Formula; Space group; Case; Method; Result
Ti2VFe5B2; P4/mbm; (100) surface; ML-RPBE; E_ads of CO (RPBE) -2.38 eV
(12-38)-oriented Ti3C2Bi2 surface; R-3m, No. 166; -; ML-RPBE; H adsorption energy (RPBE) -0.15 eV
(001)-oriented AlBeCo surface; P4/mmm, No. 123; -; ML-RPBE; H adsorption energy (RPBE) -0.44 eV
(001)-oriented Ga3Rh2La surface; Cmcm, No. 63; -; ML-r²SCAN; DFT-r2SCAN adsorption energy of atomic carbon 2.64 eV
(11-20)-oriented Al5V surface; P6_322, No. 182; -; ML-BEEF-vdW, on RPBE's structures; BEEF-vdW hydrogen adsorption energy E_ads -0.22 eV
(100)-oriented cubic CuSe2 surface; -; -; ML-RPBE; H adsorption energy (RPBE) 0.19 eV
(001)-oriented NbCuNa2S4 surface; P-42m, No. 111; -; ML-BEEF-vdW, on RPBE's structures; BEEF-vdW hydrogen adsorption energy E_ads 1.01 eV
(201)-oriented Ag3Nb surface; Pmmn, No. 59; -; ML-RPBE; H adsorption energy (RPBE) -0.36 eV
(10-10)-oriented Hf3SiC2 surface; P6_3/mmc, No. 194; -; ML-BEEF-vdW, on RPBE's structures; BEEF-vdW sulfur adsorption energy E_ads -2.38 eV
(001)-oriented Au2BaGeS4 surface; I222, No. 23; -; ML-RPBE; H adsorption energy (RPBE) 0.87 eV
(0001)-oriented Ni9Cu3Ga11Zr6P surface; P-3m1, No. 164; -; an ML model of the study of adsorption in HSE06 (starting from r²SCAN's structures); CO adsorption energy (HSE06) -1.37 eV
(0001)-oriented AcSb4S8 surface; P6_3/mmc, No. 194; -; ML-RPBE; E_ads of OH (RPBE) 0.36 eV
(0001)-oriented ZrHf2C3 surface; P-3m1, No. 164; -; ML-RPBE; E_ads of CH3 (RPBE) -0.16 eV
(001)-oriented Cu4Nd3TeS11 surface; I4/m, No. 87; -; an ML model of the study of adsorption in HSE06 (starting from r²SCAN's structures); CO adsorption energy (HSE06) -0.44 eV
(010)-oriented Ni2ZrB2 surface; Cmc2_1, No. 36; -; ML-RPBE; O adsorption energy (RPBE) -1.26 eV
(100)-oriented NbSrN2 surface; P2_1/c, No. 14; -; ML-r²SCAN; DFT-r2SCAN adsorption energy of atomic hydrogen -0.54 eV